{"compound": "Co2Zn", "space_group": "#164", "method": "ML-r2SCAN", "bulk over shear modulus": 2.40}
{"compound": "Rb2Mo2O7", "space_group": "P-1", "method": "ML-r2SCAN", "elastic constant (C13) [GPa]": 19}
{"compound": "AgSiF6", "space_group": "#2", "method": "ML-HSE06", "birefringence": 0.145}
{"compound": "MgHg4Zn3S8", "space_group": "P-4", "method": "ML-r2SCAN + spin-orbit coupling", "valence spin splitting [meV]": 0.03}